Estimates, from a fitted model

For each compound: ML-estimated Debye temperature θ_D [K]; ML-estimated melting temperature [K]; ML-estimated volume per atom [Å³ per atom]; ML-estimated thermal conductivity λ [W/(cm K)]
rhenium nitride (Re7N3) | 481 2501 11.64 0.42
LaPt0.99Si1.01 | 240 1907 21.9 0.055
Nd3Al5O12 | 631 2121 11.36 0.08
YCuV2 (P4/nmm) | 289 1306 17.35 0.10
S5SnP | 208 798 25.5 0.017
rubidium europium selenide (RbEuSe2) | 180 1422 31.1 0.017
ErNbSSe3 (P1) | 231 1482 23.4 0.014
BaNbGa intermetallic | 184 1269 27.8 0.032
indium chromium fluoride (InCrF6) | 345 1267 13.44 0.035
calcium iron palladium arsenide (CaFe0.31Pd0.69As2) | 278 1268 20.1 0.039
lithium yttrium telluride (Li2Y7Te2) | 243 1563 28.0 0.018
Cs2SrS2H4O10 | 237 774 14.84 0.0079
LaBi12Os4 intermetallic | 168 1105 26.5 0.009
NbTaAu | 260 2086 17.46 0.25
praseodymium(III) hydride (PrH3) | 392 1357 10.88 0.046
Yb5Rh2I12 | 118 1010 36.8 0.0075